# Properties predicted by machine learning for known or invented materials

a-Sn0.56Zn0.25Nb0.19Ox by ML-r2SCAN+rVV10 (remark: a learned potential made the glass) => volumetric mass density 6.04 g cm⁻³
a-Hf0.63Zr0.29Y0.08Ox by ML-r2SCAN+rVV10 (remark: a learned potential made the glass) => volumetric mass density 8.02 g cm⁻³
a-Al0.36Si0.36B0.21Zr0.07Ox by ML-r2SCAN+rVV10 (remark: a learned potential made the glass) => volumetric mass density 2.62 g cm⁻³
amorphous lanthanum scandium hafnium oxynitride (La0.46Sc0.32Hf0.22O1.358N0.168) by ML-r2SCAN+rVV10 (remark: a learned potential made the glass) => volumetric mass density 6.34 g cm⁻³
a-Sc0.58Ta0.42Ox by ML-r2SCAN+rVV10 (remark: a learned potential made the glass) => volumetric mass density 6.07 g cm⁻³
a-Al0.65B0.26Ge0.09Ox by ML-r2SCAN+rVV10 (remark: a learned potential made the glass) => volumetric mass density 3.08 g cm⁻³
a-Te0.76S0.18Ge0.06 by ML-r2SCAN+rVV10 (remark: a learned potential made the glass) => volumetric mass density 5.19 g cm⁻³
a-La0.43Zr0.42Hf0.15Ox by ML-r2SCAN+rVV10 (remark: a learned potential made the glass) => volumetric mass density 6.38 g cm⁻³
a-Hf0.52Ba0.31Zr0.17Ox by ML-r2SCAN+rVV10 (remark: a learned potential made the glass) => volumetric mass density 7.15 g cm⁻³
a-Ge0.73Co0.18Zn0.09 by ML-DFT-r2SCAN (remark: a learned potential made the glass) => volumetric mass density 6.20 g cm⁻³
W0.68Fe0.21Mo0.11 metallic glass by ML-DFT-r2SCAN (remark: a learned potential made the glass) => volumetric mass density 16.00 g cm⁻³
amorphous Si90Al10 oxynitride with 24% N by ML-r2SCAN+rVV10 (remark: a learned potential made the glass) => volumetric mass density 2.52 g cm⁻³